Machine-learning estimates, not calculations

At the estimated HSE06 level, Se on C's site next to interstitial C in 4H-SiC shows a binding energy evaluated at the conduction band's bottom of 1.61 eV.

According to ML-HSE06, a complex of one Fe atom in place of a host Hf atom and substitutional S on the O site at nearest-neighbour separation in monoclinic HfO2 (P21/c) (remark: shallow levels aren't counted) has a +4/+3 transition level relative to the CBM (downward) of 4.53 eV.